Surrogate-model predictions (not first-principles results).

an ML model of a dielectric-dependent hybrid+SOC run on Ba0.5Ca0.5Zr0.25Sn0.75O3–BiInO3 heterointerface on a (001) BiInO3 substrate (remark: this method failed a lab check) finished: ΔE_v (Ba0.5Ca0.5Zr0.25Sn0.75O3 relative to BiInO3) = -1.29 eV
an ML model of a dielectric-dependent hybrid+SOC run on K0.5Ag0.5NbO3–LaScO3 heterointerface on a (001) PrScO3 substrate (remark: this method failed a lab check) finished: ΔE_v (K0.5Ag0.5NbO3 relative to LaScO3) = 0.44 eV
an ML model of a dielectric-dependent hybrid+SOC run on β-Al0.5In0.5GaO3/β-Al1.5Ga0.5O3 on β-AlGaO3(010) (remark: this method failed a lab check) finished: ΔE_v (β-Al0.5In0.5GaO3 relative to β-Al1.5Ga0.5O3) = 0.45 eV
an ML model of a dielectric-dependent hybrid+SOC run on AgTaO3–KTaO3 heterointerface on a (001) SrTiO3 substrate (remark: this method failed a lab check) finished: ΔE_v (AgTaO3 relative to KTaO3) = 0.80 eV